None of the values below was calculated or measured; each is a machine-learned estimate of what the named method would yield. Some random noise has been added.

With surrogate r2SCAN+rVV10, the relaxed film-substrate work of separation for NiSi (011) covered first with 0.86 ML of S and then with Bi (0001) (remark: this method has passed no lab check, and failed one on pairs that react) is 0.54 J m-2.
Entry for the Cr (110)/tetragonal zirconia-structured HfO2 (101) interface with 9.8e14 atoms/cm² of F (remark: not checked against measurements): surrogate r2SCAN relaxed separation energy per unit area = 0.92 J m-2.
For reference, the surrogate r2SCAN+rVV10 relaxed work of separation (cost per unit area of detaching the film, with the impurity on the more favourable face) for the Ca (111)-on-Al-terminated Ti2AlC (0001) interface carrying 4.1 F atoms per square nanometre (remark: this method has passed no lab check, and failed one on pairs that react) is about 1.5 J m-2.
We consider the Ru (0001)/Ta2O5 (100) boundary decorated with H at an areal density of 11.2 nm^-2 (remark: not checked against measurements), for which the surrogate r2SCAN relaxed work of separation (impurity left on the energetically preferred surface) is about 0.0 J m-2.
The surrogate r2SCAN+rVV10 value of the relaxed separation work (lower of the values for leaving the impurity on the film or on the substrate) for an interface holding N at 1/4 monolayer coverage between TiAl (101) and TaN-terminated Ta2N (11-21) (remark: this method has passed no lab check, and failed one on pairs that react) is 3.24 J m-2.
The relaxed interfacial work of separation obtained with surrogate r2SCAN+rVV10 for a layer of RuAl (110) on a substrate of Y-terminated YB2 (11-21) with 1/2 ML of Cl sandwiched between them (remark: this method has passed no lab check, and failed one on pairs that react) is 0.7 J m-2.
The relaxed separation energy per unit area for an overlayer of TiN (001) on ε-TaN-structured TaN (10-11) with O at a dose of 6.0e14 cm^-2 at the buried interface (remark: this method has passed no lab check, and failed one on pairs that react), according to surrogate r2SCAN+rVV10, is 0.7 J m-2.
The surrogate r2SCAN value of the separation energy per unit area (after relaxation, impurity kept on the side that minimizes the energy) for tetragonal zirconia-structured ZrO2 (101) covered first with 1.1e15 B atoms per square centimetre and then with Pd (111) (remark: not checked against measurements) is 1.5 J m-2.
